Values estimated by a neural network for possibly hypothetical materials (not first-principles results).

ML-r2SCAN+rVV10 run on P63/mmc Ti(0001) on P63/mmc Mo2GaC(0001), fit 2 finished: shortest distance across = 2.59 Å
ML-r2SCAN+rVV10 run on cubic Au(110)/tetragonal NbP(001) finished: shortest distance across = 2.68 Å
ML-r2SCAN+rVV10 run on Fm-3m Ca(111) on Cc Cu2SiS3(010) finished: shortest distance across = 2.70 Å
ML-r2SCAN+rVV10 run on cubic KH(100)/cubic SrTiO3(100) finished: shortest distance across = 1.91 Å
ML-r2SCAN+rVV10 run on tetragonal ZrAl3(001)/cubic Cu(111), coincidence cell 2 finished: shortest distance across = 2.40 Å
ML-r2SCAN+rVV10 run on orthorhombic AuSn4(110)/cubic MgSe(100) finished: shortest distance across = 2.92 Å
ML-r2SCAN+rVV10 run on R-3m MgCN2(01-12) on P-4m2 Si3Ge(112) [diamond structure (110)] finished: shortest distance across = 1.88 Å
ML-r2SCAN+rVV10 run on orthorhombic ZnSb(001)/cubic BaSe(100) finished: shortest distance across = 2.47 Å
ML-r2SCAN+rVV10 run on rhombohedral B6As(10-11)/TiO2(101) [I41/amd] finished: shortest distance across = 1.43 Å
ML-r2SCAN+rVV10 run on cubic Cu3VSe4(110)/orthorhombic Bi2MoO6(110) finished: shortest distance across = 1.91 Å
ML-r2SCAN+rVV10 run on monoclinic As2Te3(201)/cubic GeTe(100) finished: shortest distance across = 3.08 Å
ML-r2SCAN+rVV10 run on P4/mcc NbTe4(110) on P6/mmm TaB2(10-11) finished: shortest distance across = 2.40 Å
ML-r2SCAN+rVV10 run on P63/mmc Nb2AlC(0001) on Pnna BiTaO4(010) finished: shortest distance across = 2.05 Å
ML-r2SCAN+rVV10 run on cubic Mo(110)/orthorhombic V3B4(001), coincidence cell 2 finished: shortest distance across = 2.44 Å
ML-r2SCAN+rVV10 run on rhombohedral LiCoO2(10-14)/orthorhombic ScAlN2(010) [wurtzite (10-10)] finished: shortest distance across = 1.93 Å
ML-r2SCAN+rVV10 run on hexagonal WN(10-10)/cubic LiBr(100) finished: shortest distance across = 2.55 Å